Calculated results with some random noise added

Within approximate HSE06, the Zr–Zr complex (Zr_Hf–Zr_Hf) in ferroelectric orthorhombic hafnia is found to have an E_bind (E_F = E_v + E_g/2, energy cost of separating the pair) of 0.23 eV.